compound  theory  n-type SBH [eV]
K(110) deposited on PbWO₄(101)  ML-r2SCAN+rVV10 with HSE06 band edges  0.59
Ti(0001) deposited on 4H-type SiC(11−20)  ML-r2SCAN+rVV10 with HSE06 band edges  1.26
Rh(111) deposited on LaInO₃(010)  ML-r2SCAN+rVV10 with HSE06 band edges  2.19
Nb(110) deposited on Sr-terminated SrZrO₃(010)  ML-r2SCAN+rVV10 with HSE06 band edges  0.86
Y(0001) on MgTiO3(10−14) (ilmenite structure)  ML-r2SCAN+rVV10 with HSE06 band edges  0.69
NiAl(110) deposited on CdF₂(111)  ML-r2SCAN+rVV10 with HSE06 band edges  0.18
Au(111) deposited on BeO(10−10)  ML-r2SCAN+rVV10 with HSE06 band edges  5.92
Cr(110) deposited on La₂SiO₅(−101)  ML-r2SCAN+rVV10 with HSE06 band edges  2.13
Pd(111) deposited on α-silicon nitride-type Si₃N₄(0001)  ML-r2SCAN+rVV10 with HSE06 band edges  4.38
Fe(110) deposited on polar orthorhombic hafnia-type HfO₂(110)  ML-r2SCAN+rVV10 with HSE06 band edges  2.41
V(110) deposited on Li₂O(111)  ML-r2SCAN+rVV10 with HSE06 band edges  3.84
Fe(110) deposited on GaPO₄(01−12)  ML-r2SCAN+rVV10 with HSE06 band edges  2.57
Sn(100) deposited on La-terminated La₂SiO₅(010)  ML-r2SCAN+rVV10 with HSE06 band edges  2.42
Pt(001) on CeO2(111) (fluorite structure)  ML-r2SCAN+rVV10 with HSE06 band edges  0.96
CoAl(110) deposited on corundum-type In₂O₃(0001)  ML-r2SCAN+rVV10 with HSE06 band edges  -0.56
Ru(0001) on KBr(110) (rock salt structure)  ML-r2SCAN+rVV10 with HSE06 band edges  2.08